Rough figures, taken from calculations and perturbed at random

We ran approximate hybrid DFT (HSE06) on the F-S pair (Fᵢ–S_O) in monoclinic HfO₂ (remark: S_O–F_i can rearrange into a lower defect) and found that its E(+/-) - E_VBM is 2.47 eV.